Machine-learning estimates for known or invented materials

compound & method & remark & formation energy per atom [eV atom⁻¹] \\
\hline
amorphous Co$_{85}$Ga$_3$P$_{12}$ & ML-r2SCAN meta-GGA & a learned potential made the glass & -0.02 \\
amorphous Co$_{11}$Cu$_{71}$La$_{18}$ & ML-r2SCAN meta-GGA & a learned potential made the glass & -0.02 \\
amorphous Fe67B22La11 oxynitride with 20% N & ML-r2SCAN+rVV10 & a learned potential made the glass & -2.00 \\
amorphous Sb$_{12}$Se$_{42}$Si$_9$Te$_{37}$ & ML-r2SCAN+rVV10 & a learned potential made the glass & -0.09 \\
amorphous Nb$_{0.48}$Ta$_{0.35}$Ti$_{0.17}$O$_{2.415}$ & ML-r2SCAN+rVV10 & a learned potential made the glass & -2.97 \\
amorphous Al$_{0.64}$Si$_{0.29}$Sc$_{0.07}$O$_x$N$_y$ (N/(N+O) = 0.14) & ML-r2SCAN+rVV10 & a learned potential made the glass & -2.87 \\
amorphous La$_{0.63}$Ta$_{0.37}$O$_x$N$_y$ (N/(N+O) = 0.31) & ML-r2SCAN+rVV10 & a learned potential made the glass & -2.93 \\
amorphous Se81Ga19 oxide & ML-r2SCAN+rVV10 & a learned potential made the glass & -1.23 \\